Estimates, from a fitted model

Columns: ML-estimated E_g [eV]; ML-estimated Debye characteristic temperature [K]
AlNaS$_{4}$Zn$_{2}$ (I-42m, No. 121): 3.84 320
Mg$_{2}$S$_{14}$WZn$_{9}$: 2.79 300
NdBr$_{2.7}$Cl$_{0.3}$: 4.61 170
Nd2HfS4.4O0.6: 1.95 290
NbCu$_{3}$Te$_{0.02}$Se$_{3.98}$: 2.17 240
BaCl$_{5}$La: 6.81 230
Gd0.97S0.03H3: 2.64 390
Rb3Y3Zn2CdS9: 3.16 240
Dy2SiSnSe7: 1.45 210
Ir2Si3Se3: 1.10 340
H$_{3}$La$_{3}$O$_{7}$Zn: 4.67 360
Na$_{0.09}$TaCu$_{2.91}$S$_{4}$: 2.80 250
In2Ge2PdAu2Se10: 1.45 180
AlCrNa$_{2}$Te$_{4}$: 0.95 170
Tb4Si5Se3O13: 4.04 370
NbO$_{5}$: 3.00 290